Machine-learning estimates, not calculations

La(001) on Si-ended Mo5Si3(110) (W5Si3 structure) by ML-predicted r2SCAN+rVV10 (remark: this method has passed no lab check, and failed one on pairs that react) → work of separation (WoS) 2.72 J m⁻²